# Properties predicted by machine learning

We ran ML-r2SCAN with HSE06 band edges on RuSb on β-Ga2O3(-201) (remark: this method failed a lab check) and found that its electron Schottky barrier is 1.0 eV.
We ran ML-r2SCAN with HSE06 band edges on TiGa3 on ZnTe(110) (remark: this method failed a lab check) and found that its electron Schottky barrier is 1.1 eV.
When TaNi₂Ga in contact with CdS(10-10) is calculated with ML-r2SCAN with HSE06 band edges (remark: this method failed a lab check), the electron Schottky barrier is 0.2 eV.
We ran ML-r2SCAN with HSE06 band edges on ZrAl₃ in contact with Ge(111) (remark: this method failed a lab check) and found that its electron Schottky barrier is 0.5 eV.
When ScSn2 on Si(111) is calculated with ML-r2SCAN with HSE06 band edges (remark: this method failed a lab check), the electron Schottky barrier is 0.2 eV.
When Pd2Si on SiGe(110) is calculated with ML-r2SCAN with HSE06 band edges (remark: this method failed a lab check), the electron Schottky barrier is 0.7 eV.
When GdSi in contact with AlN(000-1) is calculated with ML-r2SCAN with HSE06 band edges (remark: this method failed a lab check; 4f levels left out), the electron Schottky barrier is 2.8 eV.
We ran ML-r2SCAN with HSE06 band edges on Fe₃Si in contact with diamond(110) (remark: this method failed a lab check) and found that its electron Schottky barrier is 4.2 eV.
We ran ML-r2SCAN with HSE06 band edges on Y2In on CdZnTe2(001) (remark: this method failed a lab check) and found that its electron Schottky barrier is 0.2 eV.
We ran ML-r2SCAN with HSE06 band edges on Hf₅Ge₃ in contact with 6H-SiC(0001) (remark: this method failed a lab check) and found that its electron Schottky barrier is 0.7 eV.
We ran ML-r2SCAN with HSE06 band edges on Pb in contact with H-terminated diamond(001) (remark: this method failed a lab check) and found that its electron Schottky barrier is 4.9 eV.
We ran ML-r2SCAN with HSE06 band edges on Rh₂Sn in contact with c-BN(001) (remark: this method failed a lab check) and found that its electron Schottky barrier is 3.7 eV.
When RhSi in contact with AlGaN₂(000-1) is calculated with ML-r2SCAN with HSE06 band edges (remark: this method failed a lab check), the electron Schottky barrier is 1.5 eV.
We ran ML-r2SCAN with HSE06 band edges on Cu2As on SiGe(001) (remark: this method failed a lab check) and found that its electron Schottky barrier is 0.6 eV.
We ran ML-r2SCAN with HSE06 band edges on Y₅Ge₃ in contact with SiGe(001) (remark: this method failed a lab check) and found that its electron Schottky barrier is 0.3 eV.
When TaRh₃ in contact with GaN(10-10) is calculated with ML-r2SCAN with HSE06 band edges (remark: this method failed a lab check), the electron Schottky barrier is 1.1 eV.
We ran ML-r2SCAN with HSE06 band edges on CoSb on O-terminated diamond(001) (remark: this method failed a lab check) and found that its electron Schottky barrier is 2.9 eV.
When HfW₂ in contact with AlN(000-1) is calculated with ML-r2SCAN with HSE06 band edges (remark: this method failed a lab check), the electron Schottky barrier is 1.2 eV.
We ran ML-r2SCAN with HSE06 band edges on BeCo in contact with diamond(110) (remark: this method failed a lab check) and found that its electron Schottky barrier is 4.3 eV.
We ran ML-r2SCAN with HSE06 band edges on Gd in contact with 3C-SiC(110) (remark: this method failed a lab check; 4f levels left out) and found that its electron Schottky barrier is 0.7 eV.
We ran ML-r2SCAN with HSE06 band edges on Sr₅Si₃ in contact with AlN(000-1) (remark: this method failed a lab check) and found that its electron Schottky barrier is 3.2 eV.
When LaZn in contact with 3C-SiC(110) is calculated with ML-r2SCAN with HSE06 band edges (remark: this method failed a lab check), the electron Schottky barrier is 0.7 eV.
When ScSn₂ in contact with GaN(0001) is calculated with ML-r2SCAN with HSE06 band edges (remark: this method failed a lab check), the electron Schottky barrier is 0.9 eV.
We ran ML-r2SCAN with HSE06 band edges on ScGa2 on AlGaN2(10-10) (remark: this method failed a lab check) and found that its electron Schottky barrier is 1.6 eV.